Machine-learning estimates for materials that may not exist (not calculations).

When a-Sr0.84C0.16 (density 2.539 g/cm³) is calculated with ML-r²SCAN+rVV10 (remark: a learned potential made the glass), the formation energy is 0.12 eV/atom. When a-Fe0.61Si0.18P0.21 is calculated with ML-r2SCAN meta-GGA (remark: a learned potential made the glass), the formation energy is -0.13 eV/atom. When melt-quenched amorphous AlHfYOxNy (Al:Hf:Y = 50:29:21, O:N = 50:50) is calculated with ML-r²SCAN+rVV10 (remark: a learned potential made the glass), the formation energy is -2.48 eV/atom. We ran ML-r²SCAN+rVV10 on melt-quenched amorphous Bi0.44W0.4Te0.12Al0.04O2.16 (remark: a learned potential made the glass) and found that its formation energy is -1.87 eV/atom. When melt-quenched amorphous Zr0.58Nb0.42O2.21 is calculated with ML-r²SCAN+rVV10 (remark: a learned potential made the glass), the formation energy is -3.30 eV/atom. We ran ML-r²SCAN+rVV10 on melt-quenched amorphous Si0.46Hf0.39Zr0.15O2 (remark: a learned potential made the glass) and found that its formation energy is -3.32 eV/atom. We ran ML-r2SCAN meta-GGA on a-Fe0.39Co0.26P0.35 (remark: a learned potential made the glass) and found that its formation energy is -0.23 eV/atom. We ran ML-r2SCAN meta-GGA on a-Fe0.75W0.15B0.1 (remark: a learned potential made the glass) and found that its formation energy is 0.20 eV/atom. When melt-quenched amorphous La0.58Si0.22Hf0.11Al0.09O1.665 is calculated with ML-r²SCAN+rVV10 (remark: a learned potential made the glass), the formation energy is -3.58 eV/atom. When amorphous In43Sn32Zn25 oxide is calculated with ML-r²SCAN+rVV10 (remark: a learned potential made the glass), the formation energy is -1.73 eV/atom. We ran ML-r2SCAN meta-GGA on amorphous La52Ni48 (remark: a learned potential made the glass) and found that its formation energy is -0.22 eV/atom. We ran ML-r2SCAN meta-GGA on a-Co0.61Al0.05P0.34 (remark: a learned potential made the glass) and found that its formation energy is -0.30 eV/atom. When amorphous Sc13Te87 is calculated with ML-r²SCAN+rVV10 (remark: a learned potential made the glass), the formation energy is -0.14 eV/atom. When melt-quenched amorphous In0.08Ge0.09Si0.1Se0.73 is calculated with ML-r²SCAN+rVV10 (remark: a learned potential made the glass), the formation energy is -0.26 eV/atom. When amorphous Ti84Ca16 oxide is calculated with ML-r²SCAN+rVV10 (remark: a learned potential made the glass), the formation energy is -3.34 eV/atom. We ran ML-r²SCAN+rVV10 on melt-quenched amorphous Si0.5Bi0.3Hf0.2O1.85 (remark: a learned potential made the glass) and found that its formation energy is -2.69 eV/atom. When amorphous Sb85Al8In7 oxide is calculated with ML-r²SCAN+rVV10 (remark: a learned potential made the glass), the formation energy is -1.57 eV/atom. We ran ML-r²SCAN+rVV10 on amorphous Sr82La15Fe3 oxide (remark: a learned potential made the glass) and found that its formation energy is -2.99 eV/atom. When melt-quenched amorphous Al0.44Ca0.33Y0.23O1.335 is calculated with ML-r²SCAN+rVV10 (remark: a learned potential made the glass), the formation energy is -3.40 eV/atom. When melt-quenched amorphous Zn0.59Ga0.23W0.18O1.475 is calculated with ML-r²SCAN+rVV10 (remark: a learned potential made the glass), the formation energy is -1.86 eV/atom. We ran ML-r²SCAN+rVV10 on amorphous Si90Ca10 oxynitride with 32% N (remark: a learned potential made the glass) and found that its formation energy is -2.32 eV/atom. We ran ML-r²SCAN+rVV10 on melt-quenched amorphous Ta0.73Si0.18Hf0.09O2.365 (remark: a learned potential made the glass) and found that its formation energy is -3.06 eV/atom. We ran ML-r²SCAN+rVV10 on melt-quenched amorphous B0.55Si0.27N0.18 (density 2.415 g/cm³) (remark: a learned potential made the glass) and found that its formation energy is -0.09 eV/atom. We ran ML-r2SCAN meta-GGA on a-Co0.54Hf0.19Cr0.05B0.22 (remark: a learned potential made the glass) and found that its formation energy is -0.15 eV/atom.